Predictions of a model fitted to DFT for possibly hypothetical materials (not calculations)

With ML-r2SCAN+U, we obtain for Sc$_3$MnFeGaO$_8$ in R3m an estimated E$_g$^dir of 2.03 eV.